Estimated by a model fitted to DFT

| Formula | Symmetry | Case | Functional | Remark | Charge-state transition level (7+/5+) referenced to the VBM [eV] |
|---|---|---|---|---|---|
| o-hafnium oxide | Pca2$_1$ | Sc$_\text{Hf}$–Se$_\text{O}$ complex | ML-HSE06 | shallow levels aren't counted | 0.64 |